Properties predicted by machine learning for possibly hypothetical materials (not first-principles results):

According to ML-hybrid DFT (HSE06), C18H16P2In2 (P2_1) has a predicted band gap of 3.71 eV. According to ML-hybrid DFT (HSE06), Cd3Pt(OH)6F2 (C2/m) has a predicted band gap of 3.44 eV.